# ML estimates for possibly hypothetical materials (not simulated directly)

Calculations on Hg₂GeSiP₄ (space group No. 82) with ML-r2SCAN+rVV10 yield a ρ of 5.99 g/cc.
Calculations on La₂RhCd (space group No. 11) with ML-DFT-r2SCAN yield a Young's modulus E of 35.7 GPa.
With ML-r2SCAN+U+rVV10, we obtain for Sb₂MoO₈ (space group No. 141) a maximum local spin magnetic moment μ_spin within a sphere of 0.75 Bohr magnetons.
With ML-DFT-r2SCAN, we obtain for YBi₂O₄Cl (space group No. 123) (at a temperature of 300 K) a percentage contribution of four-phonon processes to the scattering of heat-carrying phonons of 9.6.
Calculations on FeGa4 (space group C2/c) with ML-DFT-r2SCAN yield an abs((N_↑ − N_↓)/(N_↑ + N_↓)) at EF of 0.8 %.
Calculations on Cd₂Ga₇BiSe₁₄ (space group No. 5) with ML-r2SCAN+rVV10 yield a vib. free energy (200 K) of -2.7 meV/atom.
With ML-DFT-r2SCAN, we obtain for Hf₂CoAu₆ (space group No. 123) a density of states at the Fermi level with spin-orbit coupling of 0.405 per eV per atom.
With ML-r2SCAN+U, we obtain for Zn₄CdNiTe₂O₁₂ (space group No. 2) a predicted smallest direct band-gap energy Eg,dir of 1.63 eV.